formula  method  remark  result
interface of β-Al₁.₂₅In₀.₅Ga₀.₂₅O₃ with β-Al₀.₅Ga₁.₅O₃, (001) orientation, at the in-plane lattice constant of β-In₀.₅Ga₁.₅O₃  an ML model of a dielectric-dependent hybrid + spin-orbit coupling  this method failed a lab check  valence band discontinuity ΔEv (positive if higher in β-Al₁.₂₅In₀.₅Ga₀.₂₅O₃) -0.24 eV
interface of K₀.₅Ag₀.₅NbO₃ with SrHf₀.₂₅Sn₀.₇₅O₃, (001) orientation, at the in-plane lattice constant of KSbO₃  an ML model of a dielectric-dependent hybrid + spin-orbit coupling  this method failed a lab check  valence band discontinuity ΔEv (positive if higher in K₀.₅Ag₀.₅NbO₃) 1.00 eV
interface of Y₀.₅Bi₀.₅Al₀.₂₅In₀.₇₅O₃ with PbSnO₃, (001) orientation, at the in-plane lattice constant of SrTiO₃  an ML model of a dielectric-dependent hybrid + spin-orbit coupling  this method failed a lab check  valence band discontinuity ΔEv (positive if higher in Y₀.₅Bi₀.₅Al₀.₂₅In₀.₇₅O₃) 0.40 eV
interface of β-Al₀.₇₅In₀.₂₅GaO₃ with β-Al₀.₇₅Ga₁.₂₅O₃, (−201) orientation, at the in-plane lattice constant of β-Al₁.₂₅Ga₀.₇₅O₃  an ML model of a dielectric-dependent hybrid + spin-orbit coupling  this method failed a lab check  valence band discontinuity ΔEv (positive if higher in β-Al₀.₇₅In₀.₂₅GaO₃) 0.25 eV
LaSc0.25In0.75O3/SrHf0.75Sn0.25O3 on SrTiO3(001)  an ML model of a dielectric-dependent hybrid + spin-orbit coupling  this method failed a lab check  valence band discontinuity ΔEv (positive if higher in LaSc₀.₂₅In₀.₇₅O₃) 0.84 eV
interface of KTa₀.₇₅Nb₀.₂₅O₃ with SrTiO₃, (001) orientation, at the in-plane lattice constant of AgTaO₃  an ML model of a dielectric-dependent hybrid + spin-orbit coupling  this method failed a lab check  valence band discontinuity ΔEv (positive if higher in KTa₀.₇₅Nb₀.₂₅O₃) -0.41 eV
interface of BiScO₃ with KNbO₃, (001) orientation, at the in-plane lattice constant of SrTiO₃  an ML model of a dielectric-dependent hybrid + spin-orbit coupling  this method failed a lab check  valence band discontinuity ΔEv (positive if higher in BiScO₃) 0.90 eV
interface of NaNbO₃ with Ba₀.₅Pb₀.₅TiO₃, (001) orientation, at the in-plane lattice constant of PbZr₀.₂₅Ti₀.₇₅O₃  an ML model of a dielectric-dependent hybrid + spin-orbit coupling  this method failed a lab check  valence band discontinuity ΔEv (positive if higher in NaNbO₃) -0.81 eV
La0.5Bi0.5LuO3/K0.5Na0.5NbO3 on GdScO3(001)  an ML model of a dielectric-dependent hybrid + spin-orbit coupling  this method failed a lab check  valence band discontinuity ΔEv (positive if higher in La₀.₅Bi₀.₅LuO₃) 1.03 eV
interface of LaScO₃ with PbTiO₃, (001) orientation, at the in-plane lattice constant of PbZr₀.₅Ti₀.₅O₃  an ML model of a dielectric-dependent hybrid + spin-orbit coupling  this method failed a lab check  valence band discontinuity ΔEv (positive if higher in LaScO₃) -1.06 eV
interface of K₀.₅Ag₀.₅SbO₃ with LaAl₀.₇₅Y₀.₂₅O₃, (001) orientation, at the in-plane lattice constant of LSAT  an ML model of a dielectric-dependent hybrid + spin-orbit coupling  this method failed a lab check  valence band discontinuity ΔEv (positive if higher in K₀.₅Ag₀.₅SbO₃) 0.45 eV
interface of LaScO₃ with Ca₀.₅Pb₀.₅SnO₃, (001) orientation, at the in-plane lattice constant of KNbO₃  an ML model of a dielectric-dependent hybrid + spin-orbit coupling  this method failed a lab check  valence band discontinuity ΔEv (positive if higher in LaScO₃) -0.71 eV